{"formula": "InBi(001) [P4/nmm]/Zn2SnO4(011) [Imma] [spinel (111)] stack, coincidence cell 2", "xc": "ML-r²SCAN+rVV10 with HSE06 band edges", "remark": "this method failed a lab check", "electron barrier height [eV]": 0.31}
{"formula": "P63/mmc Nb2GaC(0001) on P63mc AlN(0001)B, fit 2", "xc": "ML-r²SCAN+rVV10 with HSE06 band edges", "remark": "this method failed a lab check", "electron barrier height [eV]": 1.38}
{"formula": "TiN(100) [Fm-3m]/ZnTiO3(0001) [R-3] stack", "xc": "ML-r²SCAN+rVV10 with HSE06 band edges", "remark": "this method failed a lab check", "electron barrier height [eV]": 0.63}
{"formula": "V3Si(110) [Pm-3n]/GaN(111)A [F-43m] stack", "xc": "ML-r²SCAN+rVV10 with HSE06 band edges", "remark": "this method failed a lab check", "electron barrier height [eV]": 0.87}
{"formula": "NiSi2(111) [Fm-3m]/AlInP2(100) [P-4m2] [zincblende (110)] stack", "xc": "ML-r²SCAN+rVV10 with HSE06 band edges", "remark": "this method failed a lab check", "electron barrier height [eV]": 1.01}
{"formula": "Mo2C(010) [Pbcn]/PbS(100) [Fm-3m] stack", "xc": "ML-r²SCAN+rVV10 with HSE06 band edges", "remark": "this method failed a lab check", "electron barrier height [eV]": -0.08}
{"formula": "PdGa(100) [P2_13]/HfO2(110) [Pca2_1] stack", "xc": "ML-r²SCAN+rVV10 with HSE06 band edges", "remark": "this method failed a lab check", "electron barrier height [eV]": 2.43}
{"formula": "YNi2(110) [Fd-3m]/Al4C3(0001) [R-3m] stack", "xc": "ML-r²SCAN+rVV10 with HSE06 band edges", "remark": "this method failed a lab check", "electron barrier height [eV]": 0.71}
{"formula": "NbPd3(112) [I4/mmm]/SrHfO3(001) [Pnma] stack", "xc": "ML-r²SCAN+rVV10 with HSE06 band edges", "remark": "this method failed a lab check", "electron barrier height [eV]": 1.68}
{"formula": "Rh(110) [Fm-3m]/BaHfN2(001) [P4/nmm] stack", "xc": "ML-r²SCAN+rVV10 with HSE06 band edges", "remark": "this method failed a lab check", "electron barrier height [eV]": 0.67}
{"formula": "RuB2(110) [Pmmn]/MgSc2S4(110) [Fd-3m] stack", "xc": "ML-r²SCAN+rVV10 with HSE06 band edges", "remark": "this method failed a lab check", "electron barrier height [eV]": 0.43}
{"formula": "LiPb(11-20) [R-3m]/AlInP2(001) [P-4m2] [zincblende (100)] stack", "xc": "ML-r²SCAN+rVV10 with HSE06 band edges", "remark": "this method failed a lab check", "electron barrier height [eV]": 1.15}